- junction between YLuO₃ and LaScO₃ on a (001) PbHfO₃ substrate: an ML model of a dielectric-dependent hybrid+SOC (remark: this method failed a lab check) valence band step from LaScO₃ to YLuO₃ 0.37 eV
- Cu₂Ga₂Te₃S in C2: ML-r2SCAN meta-GGA optical permittivity ε_opt 10.7
- PtY/a-SiO₂: ML-r2SCAN meta-GGA (remark: a learned potential made the glass) W_sep (unrelaxed) 1.79 J m⁻²
- film of Na(100) [Im-3m] on MgSe₂(100) [Pa-3]: ML-r2SCAN+rVV10 (remark: this method failed a lab check) W_sep 1.67 J m⁻²
- amorphous Si40Mg30K30 oxide: ML-r2SCAN+rVV10 (remark: a learned potential made the glass) elastic modulus 53 GPa
- Ag2RuF6 in C2/m: ML-r2SCAN meta-GGA estimated Eg 0.62 eV
- RbI(100) [Fm-3m]/BaTiO₃(010) [Amm2] junction, lattice match 2: ML-r2SCAN+rVV10 with HSE06 band edges valence band step from BaTiO₃ to RbI 0.53 eV
- Ba3Zr2O7 in I4/mmm, Cl on O's site, in the growth that favours it most: ML-r2SCAN with HSE06 band edges (remark: further charges may be stable) defect formation energy at mid-gap -0.10 eV
- a-Se₀.₈₁In₀.₁₂Ge₀.₀₇: ML-r2SCAN+rVV10 (remark: a learned potential made the glass) per-atom formation energy -0.15 eV per atom
- NaLa₂(CO₃)₃Cl in P2: ML-r2SCAN meta-GGA low-frequency dielectric constant 10.7
- AuZn on AlSb(001): ML-r2SCAN meta-GGA interfacial energy 0.42 J m⁻²
- amorphous Sb72Y22Sc6 oxide: ML-HSE06 hybrid DFT (remark: a learned potential made the glass) estimated band gap including tail states 3.83 eV
- amorphous Ca53Si47 oxide: ML-r2SCAN with HSE06's shift (remark: a learned potential made the glass; this method failed a lab check) estimated optical band gap Eg from the Tauc plot 6.14 eV
- CaMn₃(V₂O₇)₂ in P2₁/c: ML-r2SCAN+U and HSE06 low-frequency dielectric constant 12.0
- Zn₂TaN₃ in Cmc2₁, Nᵢ defect: ML-r2SCAN with HSE06 band edges (remark: further charges may be stable) (+/0) CTL above the VBM 1.44 eV
- Ce₂ZrN₃ in Immm, (1 3 0) surface plane: ML-r2SCAN meta-GGA surface energy σ 1.15 J m⁻²
- amorphous Fe73Hf17Cu10 oxide: ML-r2SCAN meta-GGA (remark: a learned potential made the glass) zero-frequency dielectric constant 16.3
- Ge₂SiSe₄ in Cm: ML-r2SCAN+rVV10 electron effective mass 0.39 mₑ
- amorphous In81Hf19 oxide: ML-r2SCAN+rVV10 (remark: a learned potential made the glass) elastic modulus 113 GPa
- Al0.125Ga0.875As/Ge on AlAs(110): ML-HSE06+SOC (remark: this method failed a lab check) conduction band step from Al₀.₁₂₅Ga₀.₈₇₅As to Ge -0.07 eV
- Cs2Y2NpSe6 in C2/m, (101) surface: ML-r2SCAN+rVV10 surface energy σ 0.43 J m⁻²
- Sr₂Ca₂Mn₄GaH₁₆Au in Pbam: ML-r2SCAN meta-GGA low-frequency dielectric constant 16.1
- Si(111) with a VP overlayer, with Al segregated at the interface: ML-r2SCAN with HSE06 band edges (remark: this method failed a lab check) n-type barrier height 0.57 eV
- FeCr₂N₃ in C2/m, V_N⁰ defect, N-rich regime: ML-r2SCAN meta-GGA formation energy 1.17 eV
- Ca₂AgBiS₄ in Fmm2, Nbᵢ defect: ML-HSE06 hybrid DFT (remark: further charges may be stable) (+/0) CTL above the VBM 1.05 eV
- RbLuO₂(10-14) [R-3m] covered by Ta₂N(10-10) [P-31m]: ML-r2SCAN+rVV10 with HSE06 band edges (remark: this method failed a lab check) n-type barrier height 0.91 eV
- P6/mmm AlB2(0001) on Pnnm InS(010): ML-r2SCAN+rVV10 with HSE06 band edges (remark: this method failed a lab check) n-type barrier height 0.69 eV
- InNi2Ge4Te3S2 in Pbca, (121) surface: ML-r2SCAN+rVV10 E_vac − EF 4.75 eV
- FrKSO4 in P2/m: ML-r2SCAN meta-GGA electron effective mass 0.46 mₑ
- VNi2Ir6 in C2/m: ML-r2SCAN meta-GGA estimated Eg 0.00 eV
- Ag(111)–Fe2P-type Pd₂Si(11−21) interface: ML-r2SCAN+rVV10 (remark: this method failed a lab check) W_sep 2.33 J m⁻²
- KNa₄Mg₃PO₈ in P-1: ML-GGA-PBEsol optical permittivity ε_opt 2.76